Estimates from a network trained on simulations for materials that may not exist (not simulated directly)

At the ML-r2SCAN meta-GGA level, CsSbS2 in C2/c (T = 300 K) shows a lattice thermal conductivity κ_pure of isotopically pure material of 0.67 W/(m K).

According to an ML model of the study of a defect (r2SCAN, against HSE06's band edges, with one trapped carrier's self-interaction removed), a Bi-on-Si substitution in SrSiN2 in P2_1/c (remark: further charges may be stable) has an E_form (mid-gap Fermi level, growth conditions favoring the defect) of 3.63 eV.